Output of a DFT surrogate for materials that may not exist.

We ran ML-HSE06 on a Ni monovacancy in Sr2TaNiS5 in P21 (remark: further charges may be stable) and found that its (−/0) level relative to the valence band maximum is 0.6 eV.
When C on N's site in PtN2S2 in C2/m is calculated with ML-DD-RSH-CAM (remark: further charges may be stable), the (−/0) level relative to the valence band maximum is 2.3 eV.
When Li at the Sr position in Sr2NbN3 in C2/c is calculated with ML-DD-RSH-CAM (remark: further charges may be stable), the (−/0) level relative to the valence band maximum is 0.8 eV.
We ran ML-HSE06 on Cr at the Sr position in BaSr2F6 in I4/mmm (remark: further charges may be stable) and found that its (−/0) level relative to the valence band maximum is 7.5 eV.
When Co at the Ge position in La3CuGeSe7 in P63 is calculated with ML-r2SCAN+rVV10 with HSE06 band edges (remark: further charges may be stable), the (−/0) level relative to the valence band maximum is 0.5 eV.
When an O-on-F antisite in SrCuOF in P4/nmm is calculated with ML-r2SCAN with HSE06 band edges (remark: further charges may be stable), the (−/0) level relative to the valence band maximum is 0.4 eV.
When Co at the Mg position in Mg3ZnO4 in Cmmm is calculated with ML-r2SCAN with HSE06 band edges (remark: further charges may be stable), the (−/0) level relative to the valence band maximum is 4.7 eV.
When a S monovacancy in Y3GaS6 in Cmc21 is calculated with ML-r2SCAN with HSE06 band edges (remark: further charges may be stable), the (−/0) level relative to the valence band maximum is 3.0 eV.